A fitted model's guesses for known or invented materials (not first-principles results):

At the ML-DFT-r2SCAN level, Ga₈Mg₃Se [P3m1] shows an enthalpy of formation of -0.17 eV/atom. At the ML-DFT-r2SCAN level, F₃KNa₂ [Immm] shows an enthalpy of formation of -2.92 eV/atom. According to ML-DFT-HSE06, CuNiPdTi [I4̄m2] has a predicted bandgap energy of 0.00 eV. According to ML-DFT-HSE06, the (0001) surface of SrCaS2 [R-3m] (from the bulk band edges) has an IP of 4.05 eV. According to ML-DFT-HSE06, CuF₆Pu [R3̄] has an ε_inf of 2.55. At the ML-DFT-r2SCAN level, AlCrRh₆ [P4/mmm] shows a shear modulus of 125 GPa. According to ML-DFT-r2SCAN, amorphous yttrium hafnium oxide (Y₀.₇₂Hf₀.₂₈O₁.₆₄) (remark: a learned potential made the glass) has a zero-frequency dielectric constant of 19.0. At the ML-DFT-r2SCAN level, a-S-Sn (49 at.% Sn, balance S) (remark: a learned potential made the glass) shows a zero-frequency dielectric constant of 24.6. At the ML-DFT-r2SCAN level, Be₄La₃Zn₄ [Immm] shows a shear modulus of 21.1 GPa. At the ML-DFT-r2SCAN level, divanadium carbide on top of gallium arsenide (001) shows an interface energy of 1.51 J/m^2. At the ML-RPBE level, the SiSnTi(001) surface [P1̄] shows a RPBE ΔE_ads(*H) of 0.15 eV. At the ML-r²SCAN+U level, ordered Ba₀.₂₅Ca₀.₇₅TiO₃ [P4/mmm] shows a shear modulus of 110 GPa. According to ML-r²SCAN+rVV10, Cd and Cu on each other's sites in CuHg2Cd2Se5 [I-4m2] (charge: 0) has a formation energy of a close antisite pair of -0.06 eV. According to ML-DFT-r2SCAN, La₅N₄Y [C2/m] has a shear modulus of 38.1 GPa. According to ML-DFT-HSE06, a-Al₂₄.₁Si₁₆.₁O₄₃.₁N₁₆.₈ (remark: a learned potential made the glass) has a predicted gap with tail states of 4.38 eV. According to ML-r²SCAN with HSE06's shift, amorphous B$_2$O$_3$-SiO$_2$ (molar ratio 46:54) (remark: a learned potential made the glass; this method failed a lab check) has a predicted Tauc-plot optical bandgap of 8.16 eV.